{"compound": "tetragonal MgCdSn2Sb4", "space_group": "I-4", "system": "at 300 K", "method": "ML-r2SCAN+rVV10", "median phonon lifetime (heat-carrying modes) [ps]": 106}
{"compound": "tetragonal Mg2Hf2Zr", "space_group": "I4/mmm", "method": "ML-r²SCAN", "net spin moment [Bohr magnetons per atom]": 0.000}
{"compound": "La3Bi2", "space_group": "R-3", "method": "ML-r²SCAN", "net spin moment [Bohr magnetons per atom]": 0.254}
{"compound": "YIn3AgSb2Pd12", "space_group": "Immm", "method": "ML-r²SCAN", "lowest unscreened intraband plasma energy over electric-field directions [eV]": 3.20}
{"compound": "trigonal Ba9Al6Fe9W3O37", "space_group": "P-3m1", "method": "ML-r2SCAN+U shifted to the HSE06 gap", "Abbe coefficient": 14.8}
{"compound": "Au3P2", "space_group": "Immm", "method": "ML-r²SCAN", "E_form (SOC) [eV atom⁻¹]": 0.04}
{"compound": "tetragonal Ca2Cr4Ga3Ge", "space_group": "P-4m2", "method": "ML-r²SCAN", "average imaginary part of the interband relative permittivity (800–2500 nm)": 26.5}
{"compound": "tetragonal YbCu2Ge2", "space_group": "I4/mmm", "method": "ML-r²SCAN", "ratio of absorption cross-section to particle volume for a small sphere suspended in water at wavelengths of 700 to 1350 nm [μm²/μm³]": 7.97}
{"compound": "tetragonal Mn4SbTeSe2", "space_group": "I4/mmm", "method": "ML-r²SCAN", "interband ε2 at 0.5 eV": 8.9}
{"compound": "orthorhombic Y3GaSe6", "space_group": "Cmc21", "method": "ML-r2SCAN + SOC", "Eg (r2SCAN+SOC) [eV]": 1.94}
{"compound": "Ag2CoSiS4", "space_group": "I-42m", "method": "ML-r2SCAN and PBEsol+U", "max. polar LO freq. [1/cm]": 524}
{"compound": "tetragonal Sr2In8Mg", "space_group": "P4/mmm", "method": "ML-r²SCAN", "lowest unscreened intraband plasma energy over electric-field directions [eV]": 5.28}
{"compound": "orthorhombic Ra2PdF6", "space_group": "Cmce", "method": "ML-r²SCAN", "c-axis hole mass mh,c [m₀]": 16.9}
{"compound": "orthorhombic FrMg7Bi3Sb2", "space_group": "C222", "method": "ML-r²SCAN", "electron DOS effective mass [m₀]": 0.230}
{"compound": "orthorhombic I2SeO7", "space_group": "Pmn21", "method": "ML-r2SCAN+rVV10", "mdh* [m₀]": 5.0}
{"compound": "Sb(PO4)F", "space_group": "C2/c", "system": "(110) surface", "method": "ML-r2SCAN+U", "energy of occupied surface states above the valence band maximum [eV]": 0.312}